Surrogate-model predictions

formula	theory	remark	ideal work of separation [J m⁻²]
ZnS(10-10) [P63mc] [4H polytype] covered by CuS(0001) [P63/mmc]	ML-predicted r2SCAN+rVV10	this method failed a lab check: work of separation	1.12
TiRu(100) [Pm-3m] covered by YZn(100) [Pm-3m]	ML-predicted r2SCAN+rVV10	-	4.23
SrTiN2(001) [P4/nmm] covered by SrSnO3(010) [Pnma]	ML-predicted r2SCAN+rVV10	-	3.05
Ag3Sn(100) [Pmmn] covered by Hf2Si(211) [I4/mcm]	ML-predicted r2SCAN+rVV10	-	2.47
CoB(210) [Pnma] covered by YGe3(010) [Cmcm]	ML-predicted r2SCAN+rVV10	-	3.35
C2/c CaGa4O7(20-1) on Fm-3m MgO(100)	ML-predicted r2SCAN+rVV10	-	0.96
MnO2(100) [P42/mnm] covered by CdSnAs2(110) [I-42d]	ML-predicted r2SCAN+rVV10	-	1.15
LaGaO3(001) [Pnma] covered by Zr3Te(110) [I-4]	ML-predicted r2SCAN+rVV10	this method failed a lab check: work of separation	3.09
Bi4Ge3O12(100) [I-43d] covered by RhSi(100) [P213]	ML-predicted r2SCAN+rVV10	this method failed a lab check: work of separation	1.42
Mo3Ge(110) [Pm-3n] covered by Ti9Se2(100) [Pbam]	ML-predicted r2SCAN+rVV10	-	4.87
CaTi2O4(001) [Cmcm] covered by TaN(10-10) [P-6m2]	ML-predicted r2SCAN+rVV10	-	2.14
Mo(110) on WO2(111) (tugarinovite structure)	ML-predicted r2SCAN+rVV10	this method has passed no lab check, and failed one on pairs that react	2.61
MoO3(100) [Pnma] covered by LaMg(110) [Pm-3m]	ML-predicted r2SCAN+rVV10	this method failed a lab check: work of separation	4.69
GaF3(10-14) [R-3c] covered by Mo3B2(201) [P4/mbm]	ML-predicted r2SCAN+rVV10	this method failed a lab check: work of separation	1.52
SrWO4(001) [I41/a] covered by La4Ti3O12(10-14) [R-3]	ML-predicted r2SCAN+rVV10	-	0.99
HfRu(111) [Pm-3m] covered by Co2MnGa(110) [Fm-3m]	ML-predicted r2SCAN+rVV10	-	4.36